Task: estimate the ML-r2SCAN result for crystalline Ir3Pb/a-HfSiO4 (remark: a learned potential made the glass).
Answer: unrelaxed W_sep 0.52 J/m²

Task: estimate the ML-r2SCAN result for CuIn/a-SiO2 (remark: a learned potential made the glass).
Answer: unrelaxed W_sep 0.04 J/m²

Task: estimate the ML-r2SCAN result for BaBi/a-HfSiO4 (remark: a learned potential made the glass).
Answer: unrelaxed W_sep 1.47 J/m²

Task: estimate the ML-r2SCAN result for CuTl/a-HfO2, with 7 O/nm² at the interface (remark: a learned potential made the glass).
Answer: unrelaxed W_sep 2.33 J/m²

Task: estimate the ML-r2SCAN result for Be3Tl/a-ZrO2 (remark: a learned potential made the glass).
Answer: unrelaxed W_sep 2.53 J/m²

Q: What does ML-r2SCAN give for crystalline TiN/a-HfO2 (remark: a learned potential made the glass)?
A: The unrelaxed W_sep is 1.80 J/m².

Task: estimate the ML-r2SCAN result for Sb3Ba/a-HfO2 (remark: a learned potential made the glass).
Answer: unrelaxed W_sep 1.28 J/m²

Q: What does ML-r2SCAN give for crystalline MgWN2/a-HfO2 (remark: a learned potential made the glass)?
A: The unrelaxed W_sep is 2.49 J/m².

Q: What does ML-r2SCAN give for Bi3Hf on amorphous ZrO2 with 2 O/nm² between them (remark: a learned potential made the glass)?
A: The unrelaxed W_sep is 2.30 J/m².

Task: estimate the ML-r2SCAN result for CoMg on amorphous HfSiO4 with 4.5 O/nm² between them (remark: a learned potential made the glass).
Answer: unrelaxed W_sep 2.14 J/m²

Task: estimate the ML-r2SCAN result for crystalline Ni3Al/a-Al2O3 (remark: a learned potential made the glass).
Answer: unrelaxed W_sep 1.51 J/m²

Task: estimate the ML-r2SCAN result for Ta3Mo/a-Al2O3 (remark: a learned potential made the glass).
Answer: unrelaxed W_sep 2.92 J/m²

Task: estimate the ML-r2SCAN result for Au3Nb/a-SiO2 (remark: a learned potential made the glass).
Answer: unrelaxed W_sep 0.07 J/m²

Task: estimate the ML-r2SCAN result for HfSr/a-HfO2 (remark: a learned potential made the glass).
Answer: unrelaxed W_sep 2.66 J/m²

Q: What does ML-r2SCAN give for largely disordered Au3Cr/a-Al2O3 (remark: a learned potential made the glass)?
A: The unrelaxed W_sep is 1.13 J/m².

Task: estimate the ML-r2SCAN result for PdW on amorphous HfO2 with 7 O/nm² between them (remark: a learned potential made the glass).
Answer: unrelaxed W_sep 2.42 J/m²